Rough figures, taken from calculations and perturbed at random

Crystal & Case & Method & Remark & Binding energy (Nb_Hf^{•} + N_i^{••} -> (Nb_Hf-N_i)^{•••}, isolated defects minus complex) [eV] \\
\hline
monoclinic hafnium oxide & Nb dopant on a Hf site neighboring N at an interstitial site (Nb_Hf–N_i) & approximate DFT-HSE06 & Nb_Hf–N_i can rearrange into a lower defect; N_i can rearrange into a lower defect & -0.07 \\